Read every value below as a machine-learned estimate of what the stated method would give, not as a calculation or measurement. Some random noise has been added.

In the case of Ga occupying one Si site located at the Si(110)/Zn boundary (remark: an idealized interface), the dopant segregation energy from estimated r2SCAN is -0.73 eV.
Question: For the Gd (hcp)/SiGe(110) interface with P substituting for Si (remark: an idealized interface), what is the segregation energy (minimum dopant energy over interface sites minus its energy within the semiconductor) in estimated r2SCAN? Answer: about -1.07 eV.
Note on a single Cu interstitial at the plane of contact between Mo and Si(110) (remark: an idealized interface): best-site segregation energy (interface minus semiconductor interior) with estimated r2SCAN is -1.58 eV.
If you need the segregation energy (negative when the best interface site is more stable than a site inside the semiconductor) for an interstitial W atom at an interface site in the TiB2/Si(111) stack (remark: an idealized interface), estimated r2SCAN gives -2.8 eV.
Next is interstitial O at the interface of Ge(001) with an overlayer of amorphous Lu0.8Nb0.2O1.7 (remark: an idealized interface; a learned potential made the glass), where estimated r2SCAN puts the segregation energy (best interface site versus semiconductor bulk, negative values favour pile-up) at -1.2 eV.
The entry for an interstitial Pt atom located at the Ge(110)/Sb boundary (remark: an idealized interface) records the estimated r2SCAN interface segregation energy (lowest-energy interface site minus semiconductor bulk site) as about -1.9 eV.
Applied to the amorphous La0.6Al0.4O1.5/Ge(001) heterointerface hosting a single Co interstitial (remark: an idealized interface; a learned potential made the glass), estimated r2SCAN gives the energy of segregation (dopant at the optimal interface site minus dopant in the semiconductor) as -1.2 eV.
Estimated r2SCAN | Bi on the Si sublattice sitting between the Sc film and the SiGe(001) surface (remark: an idealized interface) | dopant segregation energy | about -1.0 eV
This section concerns the Be_Si substitutional defect at the interface between amorphous Y0.6B0.4O1.5 and Si(001) (remark: an idealized interface; a learned potential made the glass), whose segregation energy (dopant energy at the best interface site minus that inside the semiconductor) in estimated r2SCAN is about -1.2 eV.
The segregation energy per atom (most stable interface position minus a position inside the semiconductor) obtained with estimated r2SCAN for an interface between Re and SiGe(001) containing a substitutional N atom (remark: an idealized interface) is about -2.7 eV.
For an extra Fe atom between lattice sites at an interface site in the V3Pd/Si(110) stack (remark: an idealized interface), estimated r2SCAN gives the segregation energy (final minus initial energy as the dopant leaves the semiconductor interior for the best interface site) as -1.9 eV.
Q: What is the estimated r2SCAN minimum segregation energy (interface minus semiconductor interior, at the most favourable site) for interstitial Li at the plane of contact between Hf5Ge3 (Mn5Si3 type) and Si(110) (remark: an idealized interface)? A: about -1.06 eV.
For Mg on SiGe(001) with the Al-on-Si substitution at the interface (remark: an idealized interface), we find the estimated r2SCAN dopant segregation energy (positive if the dopant prefers the semiconductor interior to every interface site) to be about -1.82 eV.
Estimated segregation energy (negative when the best interface site is more stable than a site inside the semiconductor) for the Nb4N5/Si(001) interface with Bi on the Si sublattice (remark: an idealized interface) (estimated r2SCAN): -0.90 eV.
Checked the estimated r2SCAN solute segregation energy (energy with the dopant at its preferred interface site less that with it in the semiconductor) for the Mn_i defect placed at the ScB2-on-Si(001) interface (remark: an idealized interface) and got -1.9 eV.
